These calculated values have been blurred a little, so none is exact.

When the vacancy-H pair (V<sub>Si</sub>–H<sub>i</sub>) in beta-SiC (remark: v_Si–H_i(+1) can rearrange into a lower defect; v_Si–H_i can rearrange into a lower defect) is treated with approximate HSE06, the transition level above valence band (+1/0) is 0.45 eV.
We report the approximate HSE06 transition level above valence band (+2/+1) for the Pt-Te pair (Pt<sub>Si</sub>–Te<sub>Si</sub>) in Si as 0.60 eV.
For Al on C's site next to N on C's site in C (Fd-3m), we find the approximate r2SCAN transition level above valence band (0/-1) to be 3.5 eV.
System: Ga on Al's site next to interstitial H in wurtzite AlN (P63mc); functional: approximate r2SCAN; transition level above valence band (+1/-1): about 2.53 eV.
We report the approximate r2SCAN transition level above valence band (+1/0) for the O-O pair (O<sub>i</sub>–O<sub>i</sub>) in α-Al<sub>2</sub>O<sub>3</sub> as 0.29 eV.
For a system consisting of the Cl-N pair (Cl<sub>O</sub>–N<sub>O</sub>) in monoclinic ZrO<sub>2</sub> (P2<sub>1</sub>/c, no. 14) (remark: Cl_O–N_O(+5) may not be converged), the approximate r2SCAN transition level above valence band (+5/+3) is 0.4 eV.
Evaluating the transition level above valence band (0/-2) for the N-N pair (N<sub>O</sub>–N<sub>O</sub>) in beta-Ga<sub>2</sub>O<sub>3</sub> (C2/m, no. 12) with approximate PBE0 gives 3.88 eV.
The entry for the Li-Mn pair (Li<sub>Ga</sub>–Mn<sub>Ga</sub>) in GaN records the approximate r2SCAN transition level above valence band (0/-1) as about 1.06 eV.
The transition level above valence band (0/-1) for the In-Sn pair (In<sub>Hf</sub>–Sn<sub>Hf</sub>) in monoclinic HfO<sub>2</sub> (P2<sub>1</sub>/c, no. 14), according to approximate HSE06, is about 0.29 eV.
The short answer is that the approximate r2SCAN transition level above valence band (+1/0) for the Al-vacancy pair (Al<sub>Si</sub>–V<sub>C</sub>) in 4H-SiC is about 0.9 eV.
According to approximate HSE06, the transition level above valence band (+1/0) for Mg on Si's site next to interstitial Cu in α-quartz SiO2 (P3221) (remark: Mg_Si–Cu_i(+1) can rearrange into a lower defect; Mg_Si–Cu_i(0) can rearrange into a lower defect; Mg_Si–Cu_i can rearrange into a lower defect) equals about 1.0 eV.
The approximate HSE06 value of the transition level above valence band (-1/-2) for the Cl-Zr pair (Cl<sub>O</sub>–Zr<sub>Al</sub>) in α-Al<sub>2</sub>O<sub>3</sub> (remark: Cl_O–Zr_Al(-1) has rearranged away from the named sites; the host may rearrange around Cl_O–Zr_Al(-1); Cl_O–Zr_Al(-2) has rearranged away from the named sites; the host may rearrange around Cl_O–Zr_Al(-2)) is about 7.73 eV.
In the approximate HSE06 description of C on Al's site next to Y on Al's site in alpha-Al2O3 (R-3c) (remark: C_Al–Y_Al(-4) has rearranged away from the named sites; the host may rearrange around C_Al–Y_Al(-4); C_Al–Y_Al(-5) can rearrange into a lower defect; C_Al–Y_Al(-5) has rearranged away from the named sites; the host may rearrange around C_Al–Y_Al(-5); C_Al–Y_Al(-5) may not be converged), the transition level above valence band (-4/-5) is about 7.02 eV.
The approximate r2SCAN transition level above valence band (0/-1) for the N-Ta pair (N<sub>O</sub>–Ta<sub>Hf</sub>) in ZrHfO<sub>4</sub> (Pc, no. 7, an ordered alloy) is 4.16 eV.
The short answer is that the approximate r2SCAN transition level above valence band (+1/0) for the Al-Al pair (Al<sub>Si</sub>–Al<sub>Si</sub>) in zircon-type HfSiO<sub>4</sub> (remark: the host may rearrange around Al_Si–Al_Si(+1)) is about -0.8 eV.
For the F-Ti pair (F<sub>O</sub>–Ti<sub>Hf</sub>) in HfO<sub>2</sub> (Pca2<sub>1</sub>, no. 29), the transition level above valence band (+1/0) expected from approximate HSE06 is about 3.2 eV.
Using approximate HSE06, we find that the transition level above valence band (0/-2) for the La-H pair (La<sub>Hf</sub>–H<sub>i</sub>) in hafnon (HfSiO<sub>4</sub>) is 5.24 eV.
